Approximate values from a learned model for real and hypothetical materials (not calculations)

[ML-r²SCAN] trigonal TaLi2N2F (#164): E_CB2 − E_CB1 = 1.22 eV
[ML-r²SCAN] rhombohedral Ta3AsP6O24 (#146): E_CB2 − E_CB1 = 0.04 eV
[ML-r²SCAN+rVV10] monoclinic MgBa7Sb4OF2 (#3): E_CB2 − E_CB1 = 0.16 eV
[ML-r²SCAN] CuTlAgO3 (P21/m): E_CB2 − E_CB1 = 0.64 eV
[ML-r²SCAN] orthorhombic GaCuTeS (#24): E_CB2 − E_CB1 = 1.28 eV
[ML-r²SCAN] cubic Pu3NaCs4O12 (#229): E_CB2 − E_CB1 = 0.12 eV
[ML-r²SCAN+rVV10] tetragonal HgNiRb4S4 (#111): E_CB2 − E_CB1 = 0.47 eV
[ML-r²SCAN+rVV10] monoclinic ScLaRb2S4 (#10): E_CB2 − E_CB1 = 0.11 eV
[ML-r²SCAN] hexagonal KCrCO3F (#187): E_CB2 − E_CB1 = 0.11 eV
[ML-r²SCAN+rVV10] orthorhombic LiHBrF (#46): E_CB2 − E_CB1 = 2.11 eV
[ML-r²SCAN+rVV10] Y2BaSe4 (Fd-3m): E_CB2 − E_CB1 = 0.04 eV
[ML-r²SCAN+rVV10] LiInP2Se6 (P-31c): E_CB2 − E_CB1 = 0.52 eV
[ML-r²SCAN] Tl2Re3S6 (C2/c): E_CB2 − E_CB1 = 0.07 eV
[ML-r²SCAN+rVV10] tetragonal MgSe2 (#140): E_CB2 − E_CB1 = 0.81 eV
[ML-r²SCAN+rVV10] triclinic C9H11ClBr2O (#2): E_CB2 − E_CB1 = 0.07 eV
[ML-r²SCAN+rVV10] monoclinic Si21H12OS2 (#13): E_CB2 − E_CB1 = 0.03 eV
[ML-r²SCAN+rVV10] tetragonal Al2TeO4 (#87): E_CB2 − E_CB1 = 1.20 eV
[ML-r²SCAN+rVV10] trigonal Tl3KBr8 (#164): E_CB2 − E_CB1 = 0.75 eV
[ML-r²SCAN+rVV10] NaAgSrBr4 (Imma): E_CB2 − E_CB1 = 1.09 eV
[ML-r²SCAN+rVV10] CH3Cl3Pb (Pnma): E_CB2 − E_CB1 = 0.03 eV
[ML-r²SCAN] monoclinic C10H17N3O4 (#4): E_CB2 − E_CB1 = 0.01 eV
[ML-r²SCAN] trigonal Th2CN4 (#164): E_CB2 − E_CB1 = 0.92 eV
[ML-r²SCAN] tetragonal Pt2BaSe3 (#92): E_CB2 − E_CB1 = 0.04 eV
[ML-r²SCAN+rVV10] O44H26 (P-1): E_CB2 − E_CB1 = 0.30 eV
[ML-r²SCAN] tetragonal GaMg2LiS4 (#121): E_CB2 − E_CB1 = 0.66 eV
[ML-r²SCAN+rVV10] LiCN5H2 (P21/c): E_CB2 − E_CB1 = 0.01 eV
[ML-r²SCAN] Ti3Ni4Bi4 (I-42m): E_CB2 − E_CB1 = 0.00 eV
[ML-r²SCAN+rVV10] monoclinic RbKGe4SeS14 (#15): E_CB2 − E_CB1 = 0.00 eV
[ML-r²SCAN+rVV10] orthorhombic Mo2Zr3SO15 (#69): E_CB2 − E_CB1 = 0.07 eV
[ML-r²SCAN+rVV10] triclinic Nb3Cs6Si2Sb2P4 (#2): E_CB2 − E_CB1 = 0.18 eV
[ML-r²SCAN+rVV10] TlErTe2 (R-3m): E_CB2 − E_CB1 = 0.45 eV
[ML-r²SCAN+rVV10] Cs3K3As2S8 (P21212): E_CB2 − E_CB1 = 0.06 eV